crystal & symmetry & method & estimated dE_g^dir/d ln V [eV] \\
\hline
AgNiIrF6 & P-31c & ML-r²SCAN+U & 0.21 \\
Cs4BeP2 & R-3m & ML-r²SCAN+rVV10 & -2.49 \\
Mg3Rh2H12 & P-3 & ML-r2SCAN meta-GGA & 0.07 \\
AuIrTe2 & R-3m & ML-r²SCAN+rVV10 & 0.64 \\